Learned estimates of DFT results for possibly hypothetical materials

Calculations on Ni68P32 metallic glass with ML-DFT (r2SCAN) (remark: a learned potential made the glass; the modulus is about 15% above a fully relaxed glass's) yield a tensile modulus of 124 GPa.

With ML-r2SCAN+rVV10, we obtain for a-Al0.75Hf0.14Sr0.11O1.102N0.275 (remark: a learned potential made the glass) a tensile modulus of 143 GPa.

Calculations on amorphous Si70B26P4 oxide with ML-r2SCAN+rVV10 (remark: a learned potential made the glass) yield a tensile modulus of 50.4 GPa.

With ML-r2SCAN+rVV10, we obtain for amorphous 69.8SiO2·24.3ZrO2·5.8B2O3 (remark: a learned potential made the glass) a tensile modulus of 63 GPa.

Calculations on a-Si85P15 (2.386 g/cc) with ML-r2SCAN+rVV10 (remark: a learned potential made the glass) yield a tensile modulus of 113 GPa.

Calculations on Cu64Zr36 metallic glass with ML-DFT (r2SCAN) (remark: a learned potential made the glass; the modulus is about 15% above a fully relaxed glass's) yield a tensile modulus of 87 GPa.

Calculations on amorphous 38.2Ta2O5·24.4Bi2O3·37.4SiO2 with ML-r2SCAN+rVV10 (remark: a learned potential made the glass) yield a tensile modulus of 69 GPa.

With ML-r2SCAN+rVV10, we obtain for amorphous 57B2O3·23Ga2O3·20P2O5 (remark: a learned potential made the glass) a tensile modulus of 43.2 GPa.

Calculations on amorphous Ti34Ta33Si26Y7 oxide with ML-r2SCAN+rVV10 (remark: a learned potential made the glass) yield a tensile modulus of 89 GPa.

With ML-r2SCAN+rVV10, we obtain for a-Sn12Sb10Se78 (remark: a learned potential made the glass) a tensile modulus of 16.6 GPa.

With ML-r2SCAN+rVV10, we obtain for amorphous Al48Si45Sr7 oxide (remark: a learned potential made the glass) a tensile modulus of 88 GPa.

Calculations on amorphous Zr89La11 oxynitride with 30% N with ML-r2SCAN+rVV10 (remark: a learned potential made the glass) yield a tensile modulus of 137 GPa.

With ML-DFT (r2SCAN), we obtain for amorphous Co61B37Si2 (remark: a learned potential made the glass; the modulus is about 15% above a fully relaxed glass's) a tensile modulus of 220 GPa.

With ML-r2SCAN+rVV10, we obtain for amorphous 65SiO2·18GeO2·10MgO·7BaO (remark: a learned potential made the glass) a tensile modulus of 62 GPa.

Calculations on amorphous 57.3SiO2·24SrO·14.6ZrO2·4.2Al2O3 with ML-r2SCAN+rVV10 (remark: a learned potential made the glass) yield a tensile modulus of 72 GPa.

With ML-r2SCAN+rVV10, we obtain for amorphous Si69Ba24B7 oxide (remark: a learned potential made the glass) a tensile modulus of 51.5 GPa.

With ML-r2SCAN+rVV10, we obtain for amorphous 22In2O3·35.4ZnO·23.2HfO2·19.5MgO (remark: a learned potential made the glass) a tensile modulus of 113 GPa.

Calculations on amorphous 61Ga2O3·31Ta2O5·8La2O3 with ML-r2SCAN+rVV10 (remark: a learned potential made the glass) yield a tensile modulus of 94 GPa.

With ML-r2SCAN+rVV10, we obtain for amorphous 48GeO2·35.1ZnO·17Ga2O3 (remark: a learned potential made the glass) a tensile modulus of 83 GPa.

Calculations on a-Ge20Si63As5Sb12 with ML-r2SCAN+rVV10 (remark: a learned potential made the glass) yield a tensile modulus of 83 GPa.

With ML-r2SCAN+rVV10, we obtain for a-Si0.46Al0.28Ba0.26O0.356N0.83 (remark: a learned potential made the glass) a tensile modulus of 110 GPa.

Calculations on amorphous 67.9HfO2·21.2Al2O3·10.9WO3 with ML-r2SCAN+rVV10 (remark: a learned potential made the glass) yield a tensile modulus of 134 GPa.

Calculations on amorphous 79.5SiO2·20.5Y2O3 with ML-r2SCAN+rVV10 (remark: a learned potential made the glass) yield a tensile modulus of 81 GPa.

With ML-r2SCAN+rVV10, we obtain for amorphous 57.9HfO2·32.8GeO2·9.3Ta2O5 (remark: a learned potential made the glass) a tensile modulus of 107 GPa.